Machine-learning estimates, not calculations

compound & symmetry & system & theory & remark & result \\
\hline
3C-SiC & F-43m & B on C's site next to interstitial O & surrogate HSE06 hybrid DFT & shallow levels aren't counted & transition level above valence band (0/-1) 1.8 eV \\
wurtzite ZnO & P6$_3$mc, No. 186 & Cu$_{Zn}$-Nb$_{Zn}$ pair & estimated HSE06 hybrid DFT & - & binding energy (positive if they attract) (Cu_Zn(0) + Nb_Zn(+1) + e⁻ → Cu_Zn–Nb_Zn(0)) 0.6 eV \\
alpha-quartz SiO2 & P3221 & Zn on Si's site next to interstitial O & ML-HSE06 hybrid DFT & - & binding energy (positive if they attract) (Zn_Si(-2) + O_i(0) → Zn_Si–O_i(-2)) 0.29 eV \\
cubic In$_2$O$_3$ & - & Se$_{O}$-W$_{In}$ pair & surrogate HSE06 hybrid DFT & - & binding energy (positive if they attract) (Se_O(0) + W_In(+3) + e⁻ → Se_O–W_In(+2)) 0.16 eV \\
β-Ga$_2$O$_3$ & C2/m, No. 12 & As$_{O}$-O$_{i}$ pair & ML-HSE06 hybrid DFT & - & binding energy (positive if they attract) (As_O(-1) + O_i(0) → As_O–O_i(-1)) 0.85 eV \\
wurtzite BeO & P63mc & Hf on Be's site next to K on Be's site & estimated HSE06 hybrid DFT & shallow levels aren't counted & transition level above valence band (+3/+2) 0.31 eV \\
InGaZnO$_4$ & P2/m, #10 & iodine atom occupying an oxygen lattice site paired with a boron atom occupying a zinc lattice site, long-range-ordered alloy & surrogate HSE06 hybrid DFT & shallow levels aren't counted & transition level above valence band (+3/+2) 0.15 eV \\
diamond-cubic Ge & Fd-3m & Be on Ge's site next to a vacancy of Ge & ML-estimated HSE06 hybrid DFT & shallow levels aren't counted & transition level above valence band (0/-1) 0.08 eV \\
polar orthorhombic HfO$_2$ & Pca2$_1$, No. 29 & C$_{O}$-Ca$_{Hf}$ pair & ML-predicted HSE06 hybrid DFT & - & binding energy (positive if they attract) (C_O(+4) + Ca_Hf(-2) → C_O–Ca_Hf(+2)) 2.14 eV \\
zinc blende ZnS & - & diffusion of the Sr$_{Zn}$-V$_{Zn}$ complex, -2 charge state & surrogate HSE06 hybrid DFT & - & migration barrier 1.87 eV \\
3C-GaP & - & C$_{P}$-V$_{Ga}$ pair & surrogate HSE06 hybrid DFT & - & binding energy (positive if they attract) (between neutral defects) 1.02 eV \\
alpha-Al$_2$O$_3$ & R$\bar{3}$c, No. 167 & F$_{O}$-Sb$_{Al}$ pair & estimated HSE06 hybrid DFT & shallow levels aren't counted & transition level below conduction band (-1/-3) 0.91 eV \\
2H-WSe$_2$ & P6$_3$/mmc, No. 194 & P$_{W}$-Ti$_{W}$ pair & ML-HSE06 hybrid DFT & shallow levels aren't counted & transition level below conduction band (-1/-2) 0.47 eV \\
HfZrO$_4$ & Pc, No. 7 & Ag$_{Zr}$-V$_{Hf}$ pair, an ordered alloy & surrogate HSE06 hybrid DFT & - & binding energy (positive if they attract) (between neutral defects) 1.25 eV \\
zinc blende ZnTe & - & Cu$_{Zn}$-N$_{i}$ pair & ML-predicted HSE06 hybrid DFT & shallow levels aren't counted & transition level below conduction band (-1/-2) 1.23 eV \\
hexagonal GeO$_2$ & - & Mg$_{Ge}$-Na$_{Ge}$ pair & estimated HSE06 hybrid DFT & - & binding energy (positive if they attract) (Mg_Ge(0) + Na_Ge(0) → Mg_Ge–Na_Ge(0)) 2.95 eV \\